Estimates for ideal, clean interfaces

Task: estimate the surrogate r²SCAN+rVV10 result for trigonal MgI2 (0001) covered by monoclinic TaSb2 (20-1) (remark: this method failed a lab check: work of separation).
Answer: work of separation 0.18 J/m²

Q: What does surrogate r²SCAN+rVV10 give for tetragonal Bi2MgO6 (110) covered by cubic ZrRu (100) (remark: this method failed a lab check: work of separation)?
A: The work of separation is 8.95 J/m².

Q: What does surrogate r²SCAN+rVV10 give for tetragonal Ba3In2O6 (001) covered by TaN (11-20) [P-62m] (remark: this method failed a lab check: work of separation)?
A: The work of separation is 1.52 J/m².

Task: estimate the surrogate r²SCAN+rVV10 result for cubic BeTe (110) covered by hexagonal YbSi2 (10-11) (remark: this method failed a lab check: work of separation).
Answer: work of separation 1 J/m²

Task: estimate the surrogate r²SCAN+rVV10 result for orthorhombic GdAlO3 (100) covered by rhombohedral KPrO2 (10-14).
Answer: work of separation 1.03 J/m²

Task: estimate the surrogate r²SCAN+rVV10 result for hexagonal Hf (10-11) covered by rhombohedral Ni3Se2 (11-20).
Answer: work of separation 4.39 J/m²

Task: estimate the surrogate r²SCAN+rVV10 result for the AgMg (110)/LiCl (110) interface (remark: this method failed a lab check: a work of adhesion's change between two substrates).
Answer: work of separation 0.38 J/m²

Q: What does surrogate r²SCAN+rVV10 give for Fdd2 PtF4(110) on Pnna SnWO4(010)?
A: The work of separation is 0.87 J/m².